amorphous Ta0.51Ba0.49O1.76 was studied in ML-r2SCAN+rVV10 (remark: a learned potential made the glass), where its density equals 6.59 g/cm³. amorphous Ti0.59Bi0.27Si0.14 was studied in ML-DFT-r2SCAN (remark: a learned potential made the glass), where its density equals 7.04 g/cm³.